Estimated by a model fitted to DFT

| Formula | Theory | Work per unit area to separate the interface into two free surfaces [J/m^2] |
|---|---|---|
| CuPN2(110)/AlN(10-10) interface | estimated r2SCAN+rVV10 | 1.9 |